Approximate values from a learned model for real and hypothetical materials (not calculations):

Compound, Space group, Method, Static dielectric constant
AgAlO2, "R-3m, No. 166", ML-DFT-r2SCAN, 9.8
Gd2CrMo2O12, "C2/c, No. 15", ML-DFT-r2SCAN, 10.9